amorphous Si66Hf14La14Al6 oxynitride with 25% N | ML-r2SCAN+rVV10 (remark: a learned potential made the glass) | density: 4.23 g/cm³
AlPt₃B in R-3c | ML-DFT-r2SCAN | formation energy per atom: -0.56 eV atom⁻¹
La₁₈CoCu₄P₃Pt₆ in P4/mmm | ML-DFT-r2SCAN | B0: 61 GPa
Ag₂La₂O₂TeSe in P4mm, Zn dopant on a La site (Zn_La) | ML-r2SCAN with HSE06 band edges (remark: further charges may be stable) | acceptor ionization energy (0/-): 0.00 eV
P63/mmc Dy(10-10) on P63/mmc Ta2AlC(0001) | ML-r2SCAN+rVV10 (remark: this method failed a lab check) | work of separation W_sep: 3.28 J/m²
Sn₂NiFe₄ in R-3m | ML-DFT-r2SCAN | B0: 121 GPa
MoTeS in P-3m1 | ML-r2SCAN+D4 | isotopically pure average lattice thermal conductivity at 300 K (r2SCAN, BTE): 31.0 W m-1 K-1
CdCu₂Sm₂ in P4/mbm | ML-r2SCAN+rVV10 | shear modulus μ: 23.7 GPa
NbTiB₃ in Cmcm, (001)-oriented surface | ML-DFT-r2SCAN | work function: 3.85 eV
YGa3N4 in P63mc | ML-DFT-HSE06 | estimated electronic band gap: 2.63 eV
YLi₄F₇ in F-43m, (110)-oriented surface | ML-DFT-r2SCAN | ionisation energy: 8.55 eV
amorphous Ta74Te18Si8 oxide | ML-r2SCAN+rVV10 (remark: a learned potential made the glass) | Young modulus: 80 GPa